Approximate values from a learned model for known or invented materials (not calculations).

Within ML-r²SCAN, tetragonal Ca2Au3Fe4In (P-4m2) is found to have a CIELAB lightness L* of 79.9.
TaW2Fe (Pmmm) was studied in ML-r²SCAN, where its CIELAB lightness L* equals 80.6.
Within ML-r²SCAN, hexagonal MgNb3Se6 (P6_3/mcm) is found to have a CIELAB lightness L* of 68.7.
tetragonal Sc2MgRh4Ag (P4/mmm) was studied in ML-r²SCAN, where its CIELAB lightness L* equals 76.6.
Within ML-r²SCAN, hexagonal Rh2Sn3 (P6_3/mmc) is found to have a CIELAB lightness L* of 76.7.
Within ML-r²SCAN, monoclinic HfSi3 (C2/m) is found to have a CIELAB lightness L* of 78.9.
Within ML-r²SCAN, rhombohedral Mg3Au4Ta (R-3m) is found to have a CIELAB lightness L* of 84.8.
Within ML-r²SCAN, monoclinic LaRuGeSi (P2_1/m) is found to have a CIELAB lightness L* of 72.8.
triclinic Ba6ZnCuPd4 (P-1) was studied in ML-r²SCAN, where its CIELAB lightness L* equals 72.0.
La3Zn9Ni2 (Cm) was studied in ML-r²SCAN, where its CIELAB lightness L* equals 82.2.
orthorhombic Ba6MgGa5 (Immm) was studied in ML-r²SCAN, where its CIELAB lightness L* equals 83.4.
rhombohedral Ge2Mo3Ru (R-3m) was studied in ML-r²SCAN, where its CIELAB lightness L* equals 81.6.
Al4B (P4/nmm) was studied in ML-r²SCAN, where its CIELAB lightness L* equals 88.5.
orthorhombic Ru3Ir5 (Cmmm) was studied in ML-r²SCAN, where its CIELAB lightness L* equals 89.5.
Li4Co13Si2Pd3 (Pm) was studied in ML-r²SCAN, where its CIELAB lightness L* equals 81.6.
Within ML-r²SCAN, CoOs2Au2Al4 (I4mm) is found to have a CIELAB lightness L* of 75.0.
Within ML-r²SCAN, monoclinic SrSi2Ni3Ru (P2_1/c) is found to have a CIELAB lightness L* of 77.8.
Nb2Ni3Ga (P63/mmc) was studied in ML-r²SCAN, where its CIELAB lightness L* equals 81.7.
Within ML-r²SCAN, cubic Ru3Ga7 (Im-3m) is found to have a CIELAB lightness L* of 66.4.
orthorhombic La6InNi6Ir7 (Cmce) was studied in ML-r²SCAN, where its CIELAB lightness L* equals 79.7.
YbPdIn (P-62m) was studied in ML-r²SCAN, where its CIELAB lightness L* equals 81.2.
Within ML-r²SCAN, AuSi3 (P63/mmc) is found to have a CIELAB lightness L* of 78.0.
Within ML-r²SCAN, trigonal ZrIn11GaTe6 (P-3m1) is found to have a CIELAB lightness L* of 81.5.
Within ML-r²SCAN, tetragonal CoCuPt6 (P4/mmm) is found to have a CIELAB lightness L* of 87.5.